Estimates from a network trained on simulations for possibly hypothetical materials (not calculations).

With ML-r²SCAN with HSE06 band edges, we obtain for the NbPd<sub>3</sub>/O-terminated diamond (110) contact (remark: this method failed a lab check) an n-SBH of 3.36 eV.
Calculations on AlF<sub>64</sub>La<sub>7</sub>Sb<sub>8</sub> (P-1) with ML-DFT-HSE06 yield an estimated bandgap energy of 7.30 eV.
Calculations on crystalline Zr3NbN4 on amorphous ZrO2 with 7 O/nm² between them with ML-DFT-r2SCAN (remark: a learned potential made the glass) yield a rigid work of separation of 5.01 J/m².
Calculations on the Ga<sub>9</sub>Mg<sub>3</sub>Rh<sub>2</sub> (0 0 1) surface (Immm) with ML-DFT-r2SCAN yield a surface energy σ of 0.95 J/m².
With ML-DFT-r2SCAN, we obtain for GeSiAs2 (Pnma) an optical dielectric constant calculated with r2SCAN of 9.9.
Calculations on a NbN (100) contact to monolayer InSe with ML-r²SCAN+rVV10 with HSE06 band edges (remark: this method failed a lab check) yield an n-SBH of 0.27 eV.
With ML-DFT-HSE06, we obtain for Ag<sub>3</sub>Cd<sub>4</sub>F<sub>4</sub>KO<sub>4</sub> (P6<sub>3</sub>/m) an estimated bandgap energy of 1.66 eV.
Calculations on the CoCr<sub>2</sub>O<sub>4</sub> (100)/Si (100) interface, coincidence cell 4 with ML-r²SCAN+rVV10 with HSE06 band edges yield a hole barrier from CoCr<sub>2</sub>O<sub>4</sub> into Si of -1.58 eV.
Calculations on a neutral Pd vacancy in Li2PdH3 (Immm) (Pd-rich) with ML-DFT-r2SCAN yield a defect formation energy of 1.47 eV.
Calculations on a dilute As solute in bcc Nb with ML-DFT-r2SCAN yield a solution energy relative to the elemental solute of -1.24 eV.
With ML-DFT-r2SCAN, we obtain for a neutral Vac<sub>O</sub> center in orthorhombic perovskite CaO<sub>3</sub>Os (oxygen-rich environment) a defect formation energy of 4.16 eV.
With ML-DFT-r2SCAN, we obtain for CaHf<sub>4</sub>LaSi<sub>4</sub> (I4/mmm) an intrinsic resistivity at 300 K of 53 μΩ-cm.
Calculations on a-Te<sub>0.55</sub>Al<sub>0.45</sub>O<sub>1.546</sub>N<sub>0.153</sub> with ML-DFT-r2SCAN (remark: a learned potential made the glass) yield an E<sub>form</sub> of -2.04 eV per atom.
Calculations on β-AlGaO3/β-Al0.5In0.25Ga1.25O3 on β-AlGaO3(001) with an ML model of a dielectric-dependent hybrid + SOC (remark: this method failed a lab check) yield a hole barrier from β-AlGaO<sub>3</sub> into β-Al<sub>0.5</sub>In<sub>0.25</sub>Ga<sub>1.25</sub>O<sub>3</sub> of -0.24 eV.
With ML-r²SCAN+rVV10, we obtain for amorphous 69.3SnO<sub>2</sub>–11.7In<sub>2</sub>O<sub>3</sub>–19GeO<sub>2</sub> (mol%) (remark: a learned potential made the glass) an E<sub>form</sub> of -1.74 eV per atom.
Calculations on Cs<sub>4</sub>FeO<sub>6</sub>Ru (P6<sub>3</sub>22) with ML-r²SCAN+U yield a CBM effective mass of 13.1 mₑ.
With ML-DFT-r2SCAN, we obtain for a neutral Vac<sub>Au</sub> center in AuGa<sub>2</sub>Pt<sub>2</sub> (Pmmn) (gold-rich environment) a defect formation energy of 0.56 eV.
With ML-DFT-r2SCAN, we obtain for the (21-30) surface of NbCN (P63mc) a WF of 3.65 eV.
Calculations on a-Hf<sub>0.59</sub>Mg<sub>0.32</sub>B<sub>0.09</sub>O<sub>0.767</sub>N<sub>0.579</sub> with ML-r²SCAN with HSE06's shift (remark: a learned potential made the glass; this method failed a lab check) yield an estimated Tauc-plot optical bandgap of 3.60 eV.
Calculations on two-layer TaPd<sub>2</sub>Te<sub>2</sub> with ML-r²SCAN+rVV10 (remark: this method failed a lab check) yield a W<sub>sep</sub> of 0.374 J/m².
Calculations on the CaF<sub>4</sub>Sn (0 0 1) surface (I4/mcm) (from the bulk band edges) with ML-DFT-HSE06 yield an ionization energy of 6.31 eV.
Calculations on the (111) surface of Sr3B2N4 (Fd-3m) (from the bulk band edges) with ML-DFT-HSE06 yield an ionization energy of 3.18 eV.
With ML-DFT-r2SCAN, we obtain for Be3Bi on amorphous SiO2 (remark: a learned potential made the glass) a rigid work of separation of 0.55 J/m².
With ML-DFT-HSE06, we obtain for TaNb6Sb (Pm-3) an estimated bandgap energy of 0.00 eV.